Learned estimates of DFT results for known or invented materials:

With ML-r2SCAN with HSE06's shift, we obtain for amorphous Te55Ni41Pb4 oxide (remark: a learned potential made the glass; this method failed a lab check) a refractive index at 633 nm of 2.106.

Calculations on melt-quenched amorphous B2O3–WO3–P2O5 (33.3 mol% B2O3, 55.1 mol% WO3, 11.6 mol% P2O5) with ML-r2SCAN with HSE06's shift (remark: a learned potential made the glass; this method failed a lab check) yield a refractive index at 633 nm of 1.700.

Calculations on melt-quenched amorphous Hf0.56Ti0.23La0.21O0.52N0.92 with ML-r2SCAN with HSE06's shift (remark: a learned potential made the glass; this method failed a lab check) yield a refractive index at 633 nm of 2.598.

Calculations on melt-quenched amorphous Si0.86Zr0.14O1.45N0.36 with ML-r2SCAN with HSE06's shift (remark: a learned potential made the glass; this method failed a lab check) yield a refractive index at 633 nm of 1.678.

Calculations on melt-quenched amorphous HfO2–B2O3–SrO (74.9 mol% HfO2, 11.7 mol% B2O3, 13.4 mol% SrO) with ML-r2SCAN with HSE06's shift (remark: a learned potential made the glass; this method failed a lab check) yield a refractive index at 633 nm of 1.947.

With ML-r2SCAN with HSE06's shift, we obtain for amorphous Al46Y31Hf23 oxide (remark: a learned potential made the glass; this method failed a lab check) a refractive index at 633 nm of 1.883.

With ML-r2SCAN with HSE06's shift, we obtain for amorphous Ti50Si18In18Sn14 oxide (remark: a learned potential made the glass; this method failed a lab check) a refractive index at 633 nm of 2.090.

With ML-r2SCAN with HSE06's shift, we obtain for melt-quenched amorphous SrO0.21N0.53 (remark: a learned potential made the glass; this method failed a lab check) a refractive index at 633 nm of 2.180.